Estimated by a model fitted to DFT

| Formula | Method | Interfacial work of separation [J/m²] |
|---|---|---|
| R-3m KErS2(0001) on P6_3mc ZnS(0001)A | estimated r2SCAN+rVV10 | 0.4 |